orthorhombic AgInS₂, silver on the indium site, at the allowed chemical potentials that minimize its formation energy by ML-r²SCAN with HSE06 band edges (remark: further charges may be stable) → formation energy at the VBM for charge state 0 1.30 eV
Na₃₂Mn₇TaS₃₂ (space group P1) by ML-r²SCAN+U → magnetic energy difference ΔE = E_other − E_FM (lowest-energy other order) 0 meV per magnetic atom
Sc₂NiGa (space group P4/mmm) by ML-DFT (r2SCAN) (remark: probably metallic, and in good metals electrons carry most of the heat) → lower limit of lattice thermal conductivity 0.96 W m-1 K-1
LaPtCuC (space group P4/nmm) by ML-DFT (r2SCAN) → real dielectric function ε_1(633 nm) 1.7